ML estimates for real and hypothetical materials (not calculations):

Compound	Space group	Case	Method	Energy to exchange two nearby atoms [eV]
Y4PdIn12	Im-3m	In–Pd exchange defect, charge: 0	ML-r2SCAN meta-GGA	1.4